{"formula": "amorphous Si0.6Dy0.4O1.8 on InAs", "xc": "ML-r2SCAN with hybrid band edges", "remark": "a learned potential made the glass; this method failed a lab check; 4f levels left out", "conduction band offset (Si0.6Dy0.4O1.8 minus InAs) [eV]": 4.27}
{"formula": "a-Be0.8Al0.2O1.1/InSb heterojunction", "xc": "ML-r2SCAN with hybrid band edges", "remark": "a learned potential made the glass; this method failed a lab check", "conduction band offset (Be0.8Al0.2O1.1 minus InSb) [eV]": 4.27}
{"formula": "a-Ge0.7Y0.3O1.85/Si3Ge heterojunction", "xc": "ML-r2SCAN with hybrid band edges", "remark": "a learned potential made the glass; this method failed a lab check", "conduction band offset (Ge0.7Y0.3O1.85 minus Si3Ge) [eV]": 0.91}
{"formula": "amorphous Al0.9Lu0.1O1.5 on monolayer MoTe2", "xc": "ML-r2SCAN with hybrid band edges", "remark": "a learned potential made the glass; this method failed a lab check", "conduction band offset (Al0.9Lu0.1O1.5 minus MoTe2) [eV]": 1.62}
{"formula": "amorphous Nb0.6Si0.4O1.4N0.6 on 4H-SiC", "xc": "ML-r2SCAN with hybrid band edges", "remark": "a learned potential made the glass; this method failed a lab check", "conduction band offset (Nb0.6Si0.4O1.4N0.6 minus 4H-SiC) [eV]": -0.15}
{"formula": "a-N2O3/monolayer MoS2 heterojunction", "xc": "ML-r2SCAN with hybrid band edges", "remark": "a learned potential made the glass; this method failed a lab check", "conduction band offset (N2O3 minus MoS2) [eV]": 1.83}
{"formula": "a-Ca0.5Y0.5O1.07N0.12/4H-SiC heterojunction", "xc": "ML-r2SCAN with hybrid band edges", "remark": "a learned potential made the glass; this method failed a lab check", "conduction band offset (Ca0.5Y0.5O1.07N0.12 minus 4H-SiC) [eV]": -0.41}
{"formula": "a-La0.8Ga0.2O1.29N0.14/GaN heterojunction", "xc": "ML-r2SCAN with hybrid band edges", "remark": "a learned potential made the glass; this method failed a lab check", "conduction band offset (La0.8Ga0.2O1.29N0.14 minus GaN) [eV]": 1.40}
{"formula": "a-Si0.7Ga0.3O1.85/monolayer MoSe2 heterojunction", "xc": "ML-r2SCAN with hybrid band edges", "remark": "a learned potential made the glass; this method failed a lab check", "conduction band offset (Si0.7Ga0.3O1.85 minus MoSe2) [eV]": 1.37}
{"formula": "a-Zr0.7Ga0.3O1.85/monolayer MoS2 heterojunction", "xc": "ML-r2SCAN with hybrid band edges", "remark": "a learned potential made the glass; this method failed a lab check", "conduction band offset (Zr0.7Ga0.3O1.85 minus MoS2) [eV]": 1.77}
{"formula": "amorphous Pr0.6Zr0.4O1.7 on GaN", "xc": "ML-r2SCAN with hybrid band edges", "remark": "a learned potential made the glass; this method failed a lab check; 4f levels left out", "conduction band offset (Pr0.6Zr0.4O1.7 minus GaN) [eV]": 1.61}
{"formula": "a-GaYO3/monolayer MoS2 heterojunction", "xc": "ML-r2SCAN with hybrid band edges", "remark": "a learned potential made the glass; this method failed a lab check", "conduction band offset (GaYO3 minus MoS2) [eV]": 2.14}